Estimated by a model fitted to DFT

SiC (P6_3mc, no. 186), Re–vacancy pair moving on the Si sublattice, 4H, charge state 0
functional: surrogate DFT-r2SCAN
migration barrier: 4.59 eV

CdTe (F-43m, no. 216), N interstitial migration, zinc-blende, charge state 0
functional: surrogate DFT-HSE06
migration barrier: 0.89 eV